Estimates, from a fitted model

For each compound: ML-estimated specific resistance [μΩ cm]; ML-estimated volume per atom [Å³]; ML-estimated thermal expansion coefficient [10⁻⁶/K]; ML-estimated room-temperature thermal conductivity [W/(cm K)]
PtMn4 | 69 13.94 14.3 0.163
Rh2Pb4O | 100 21.1 14.7 0.079
Sr1.7Ba0.3Nb5O9 | 48 13.05 8.8 0.177
KRu2As2 | 80 20.9 21.9 0.123
Ca0.81Eu0.19Co1.9As2 | 80 16.99 15.0 0.116
NdRuSn2 | 100 22.4 12.6 0.091
Fe2ScO | 140 11.88 12.3 0.123
NbAsPd | 270 15.61 10.8 0.0360
Tl0.08Al0.92 | 8 17.91 20.5 0.95
CrAs0.2P0.8 | 200 13.12 12.8 0.056
Ni16Fe6Ge7 | 90 11.83 14.2 0.104
CeSbAu2 | 71 23.2 15.7 0.113
bismuth monophosphide (BiP) | 130 25.9 12.0 0.077
Ti0.95C0.05Al0.9 | 40 16.14 10.8 0.251
Sn11Pt23Ce3 | 100 18.58 10.4 0.081
EuAgIn | 58 26.2 20.5 0.138
B2Rh | 28 8.92 7.7 0.494
VPdO2 | 15 11.12 8.8 0.57
Ge3Rh2 | 100 15.71 12.2 0.108
BiCoGd | 170 22.3 13.3 0.0197
Ga3NiYb | 38 17.16 15.1 0.217
CaOs4Ge12 | 200 17.18 10.4 0.0440
YbNi1.95Mn0.05B2C | 57 10.55 9.4 0.202
EuPbPt | 100 24.7 15.1 0.089
TaZrHfYbC4 | 63 12.68 7.6 0.182
HfSb | 80 23.3 9.9 0.132
Au1.6Te0.4Pb0.951 | 68 23.4 19.9 0.112
PtCrO | 100 12.52 8.8 0.106
Mo6RbCl7 | 170 23.0 26.2 0.0121
SnBPd5 | 20 14.18 12.4 0.389
Mn2Zr4O | 160 17.01 10.2 0.0352
P42/mnm Sc2SiPt2 | 59 16.91 10.6 0.145